Values estimated by a neural network (not simulated directly).

- MnGeSi₂N₅ (space group P2₁/m), interstitial nitrogen: ML-DD-RSH-CAM (remark: further charges may be stable) (0/-1) acceptor level above the valence band 2.58 eV
- Si₁₁Ge₆ (space group Cm): ML-DFT (r2SCAN) hole effective mass 0.320 mₑ
- glassy Te₂₅.₆Ta₅.₉Mg₁.₃O₆₇.₂: an ML model of a learned potential specific mass 5.05 g/cm³
- glassy Si₂₉.₈K₇O₆₃.₂: ML-r2SCAN+rVV10 (remark: a learned potential made the glass) Young modulus 48.8 GPa
- AgSnICa₂ (space group P2₁/m): ML-hybrid DFT (HSE06) predicted Eg 0.27 eV
- Al₅Na₅Po₆S₄ (space group P3m1): ML-HSE06 with spin-orbit coupling predicted Eg 1.26 eV
- MgBiO₃ (space group R3): ML-hybrid DFT (HSE06) optical permittivity ε_opt 4.79
- Ag2Zn3Al (space group C2/c): ML-DFT (r2SCAN) predicted Eg 0.00 eV